Output of a DFT surrogate for known or invented materials:

Within ML-r2SCAN meta-GGA, Ag2Nb4O11 (R-3c) is found to have a static dielectric constant of 108. Within ML-r²SCAN+rVV10, α-Al(100) on orthorhombic Sc2S3(001) (remark: this method failed a lab check) is found to have a work of separation of 0.71 J/m². Within ML-r²SCAN+U, TiV2O7 (Pa-3) is found to have a shear modulus of 37.4 GPa. Substitutional fluorine on the oxygen site in SiOS (Cmmm) was studied in ML-r²SCAN+rVV10 with HSE06 band edges (remark: further charges may be stable), where its transition level above valence band (0/-1) equals 3.24 eV. Ti2Hf7O2N8(0001) surface (R-3m) was studied in ML-r2SCAN meta-GGA, where its work function equals 4.67 eV. Yb2CdSe4(110) surface (Fd-3m) was studied in ML-r²SCAN+rVV10, where its surface energy equals 0.77 J/m². InZr9O20 (P1) was studied in ML-HSE06 hybrid DFT, where its predicted band gap equals 1.74 eV. Within ML-r²SCAN+rVV10, cubic LuPd(110) on hexagonal Si3N4(10-10) (remark: this method failed a lab check) is found to have a work of separation of 3.02 J/m². glassy 55Ta2O5–36Bi2O3–9Nb2O5 (mol%) was studied in ML-r2SCAN meta-GGA (remark: a learned potential made the glass), where its static dielectric constant equals 24.0. amorphous As30Ge14Se56 was studied in an ML model of a learned potential, where its density equals 4.15 g/cm³. Within ML-HSE06 + SOC, the ZnO/InGaN (18.75% In) heterojunction, coherently strained to (0001)-oriented GaN (remark: this method failed a lab check) is found to have an electron barrier from the first layer into the second of -0.18 eV. Within ML-HSE06 + SOC, the InAlP (75% In)/In0.1875Al0.25Ga0.5625As0.4375P0.5625 heterojunction, coherently strained to (001)-oriented GaAs (remark: this method failed a lab check) is found to have an electron barrier from the first layer into the second of 0.11 eV.